Surrogate-model predictions

Task: estimate the estimated HSE result for beryllium replacing silicon neighboring boron replacing silicon in α-quartz SiO2 (remark: shallow levels aren't counted).
Answer: transition level above valence band (+1/0) 0.19 eV

Task: estimate the ML-estimated HSE result for a gold substitutional neighboring a gold substitutional in Si (remark: shallow levels aren't counted).
Answer: transition level above valence band (+1/0) 0.07 eV

Q: What does estimated HSE give for the vanadium interstitial neighboring fluorine replacing oxygen in ferroelectric orthorhombic HfO2 (remark: shallow levels aren't counted)?
A: The transition level above valence band (+4/+3) is 2.44 eV.

Task: estimate the ML-HSE result for the vanadium interstitial neighboring the vanadium interstitial in θ-Al2O3 in C2/m, No. 12 (remark: shallow levels aren't counted).
Answer: transition level above valence band (+4/+2) 2.64 eV

Q: What does ML-estimated HSE give for the copper interstitial neighboring oxygen replacing carbon in 4H-SiC (remark: shallow levels aren't counted)?
A: The transition level above valence band (+3/+1) is 0.9 eV.

Task: estimate the ML-HSE result for zirconium replacing zinc neighboring tin replacing gallium in ZnGaInO4 in P2/m, No. 10 (ordered alloy) (remark: shallow levels aren't counted).
Answer: transition level above valence band (+3/+1) 2.95 eV

Task: estimate the surrogate HSE result for Al on Zr's site next to a vacancy of Zr in monoclinic ZrO2 in P21/c (remark: shallow levels aren't counted).
Answer: transition level above valence band (0/-1) 1.21 eV

Q: What does estimated HSE give for the hydrogen interstitial neighboring iron replacing aluminum in AlN (remark: shallow levels aren't counted)?
A: The transition level above valence band (+1/0) is 1.98 eV.